Estimates from a network trained on simulations for known or invented materials

bilayer MgBr2
functional: ML-r2SCAN+rVV10
remark: this method failed a lab check
work of separation W_sep: 0.175 J/m²

VTc(110) on Ho2O2Se(0001)
functional: ML-r2SCAN+rVV10 with HSE06 band edges
remark: this method failed a lab check; 4f levels left out
Schottky barrier height for electrons: 1.07 eV

non-crystalline Nb0.69Ba0.31O1.64N0.27
functional: ML-r2SCAN with HSE06's shift
remark: a learned potential made the glass; this method failed a lab check
estimated optical gap E_opt from Tauc extrapolation: 3.85 eV

junction between KTaO3 and NaNbxSb1−xO3 (x = 0.75), strained to K0.5Ag0.5NbO3 (001)
functional: an ML model of a dielectric-dependent hybrid + spin-orbit coupling
remark: this method failed a lab check
conduction band offset Ec(second layer) − Ec(first layer): -0.27 eV